RT ML-estimated E_g of FeCl2O6: 3.18 eV
CoTa1.63Nb0.37O6 sample notes — ML-estimated dielectric constant ε_∞ should be 5.0.
The ML-estimated E_g of Ni0.9V0.1O is usually quoted as 3.35 electron volts.
Na3VP3BrO9 exhibits an ML-estimated atomic volume of 13.63 Å³ per atom.
Just to confirm, the room-temperature ML-estimated volume per atom of As2 S7 is 25 Å³.
As for AgGd(WO4)2, its ML-estimated room-temperature thermal conductivity is 0.0050 W/(cm K).
The ML-estimated band gap shown by CuCS0.95O0.05NI0.04 is 4.1 eV.
Just to confirm, the room-temperature ML-estimated unit-cell parameter a of EuAg0.9Co0.1Sb [P63/mmc] is 0.468 nm.